Machine-learning estimates for possibly hypothetical materials (not calculations).

crystal; symmetry; case; theory; diffusion energy barrier [eV]
orthorhombic NiMgAu; Pnma, No. 62; vacancy-mediated Au self-diffusion, path: the easiest; ML-r²SCAN on a learned potential's paths; 1.02